Formula, Symmetry, Functional, Linear spin-splitting coefficient of the conduction band [eV Å]
Ag3NaMo2S8, P-3m1, ML-r2SCAN + spin-orbit coupling, 0.0000
H₃C₂N₂O, No. 63, ML-r2SCAN + spin-orbit coupling, 0.0000
BaMg₃Bi₂Sb₂O₂, No. 15, ML-r2SCAN + spin-orbit coupling, 0.0000
Sc₅C₂Cl₉, No. 2, ML-r2SCAN + spin-orbit coupling, 0.0000
C₆H₈ClVP₂, No. 15, ML-r2SCAN + spin-orbit coupling, 0.0000
Hf₂(PS₄)₂(SeS₄), No. 9, ML-r2SCAN + spin-orbit coupling, 0.0794
C₁₆H₁₂FPO₂Se, No. 2, ML-r2SCAN + spin-orbit coupling, 0.0000
SrGeF₆, No. 148, ML-r2SCAN + spin-orbit coupling, 0.0000
NaSr₂Y₂AgBr₁₂, No. 14, ML-r2SCAN + spin-orbit coupling, 0.0000
thallium indium silver iodide (TlInAg₆I₁₂), No. 71, ML-r2SCAN + spin-orbit coupling, 0.0000
Sr₄SiTe₂O₁₂, No. 156, ML-r2SCAN + spin-orbit coupling, 0.0637
lithium strontium scandium telluride (LiSrScTe₃), No. 63, ML-r2SCAN + spin-orbit coupling, 0.0000